Estimates, from a fitted model

Table. ML-estimated Debye temperature [kelvin].
orthorhombic MnGa₂P₃ (Immm) 368
Cd2InPt 204
In₀.₈Cr₀.₂P 270
monoclinic BiInS₃ (P2₁/c) 215
CsPCS 134
CePt2Bi2 161
CePtZr 181
TiAl2Ru (Pnma) 465